ML estimates for possibly hypothetical materials

ML-r²SCAN run on CaMgZnF6 in P-31c finished: bulk modulus = 84 GPa
ML-r²SCAN run on Ti2Nb3RuS7 in I4/m, (210) slab finished: surface energy σ = 0.81 J/m2
ML-HSE06 + spin-orbit coupling run on In0.5Al0.1875Ga0.3125As/InGaAs (In fraction 0.1875) heterojunction on a (001) InAs substrate (remark: this method failed a lab check) finished: valence band offset (In0.5Al0.1875Ga0.3125As relative to In0.1875Ga0.8125As) = -0.22 eV
ML-r²SCAN run on LiMg3Sb2 in Pn-3m, (111) slab finished: surface energy σ = 0.35 J/m2
ML-r²SCAN+rVV10 run on single-layer MoTe2/Mo(100) finished: work of separation without relaxation = 2.05 J/m2
ML-r²SCAN+rVV10 run on BaCeAgTe2Se in Cmcm, (100) slab finished: surface energy σ = 0.76 J/m2
ML-RPBE run on Np3As5S in C2/m, (10-1) surface finished: RPBE adsorption energy of OH = -0.56 eV
ML-r²SCAN run on Pt in Fm-3m, dilute Pb solute finished: E_sol relative to the pure solute element = 0.05 eV
ML-r²SCAN+rVV10 run on Sr6Ga4SnSe13 in P-3m1 finished: shear modulus = 20.1 GPa
ML-r²SCAN+rVV10 with HSE06 band edges run on Ag(111) bonded to CaTiO3(100) finished: Schottky barrier to the conduction band = 0.29 eV
ML-r²SCAN run on GaAlN2 in P-4m2, Al and Ga on each other's sites, charge: 0 finished: total energy change on exchanging the positions of two nearby atoms = -0.03 eV
ML-r²SCAN run on RhTa7Nb7ReO40 in Cm, (010) surface finished: ionization potential = 7.21 eV
ML-r²SCAN run on Ba16TiGa2PdAu4 in P2/m finished: ΔEf = -0.36 eV/atom
ML-r²SCAN+rVV10 run on C2H10Ce2F10N2 in C2/c finished: estimated band gap = 2.04 eV
ML-r²SCAN+rVV10 run on Hf4C2S in R-3m finished: shear modulus = 105 GPa
ML-r²SCAN run on amorphous Sr0.42Si0.38La0.2O1.151N0.219 (remark: a learned potential made the glass) finished: static relative permittivity = 13.7